Crystal & Space group & Functional & Remark & Result \\
\hline
fcc Cu (111)/tetragonal YPO4 (100) interface, coincidence cell 3 & - & ML-r2SCAN+rVV10 with HSE06 band edges & this method failed a lab check & Φ_Bn 3.42 eV \\
FeZr & Pm-3m & ML-r2SCAN & - & average linear thermal expansion coefficient at 300 K 8.5 ×10⁻⁶ K⁻¹ \\